Dy(10-10) (P6_3/mmc) on top of W(110) (Im-3m) by ML-r2SCAN+rVV10 (remark: this method failed a lab check) -> separation work 3.4 J/m²
Ru7B3(11-20) (P6_3mc) on top of Si(111) (Fd-3m), coincidence cell 3 by ML-r2SCAN+rVV10 (remark: this method failed a lab check) -> separation work 4.1 J/m²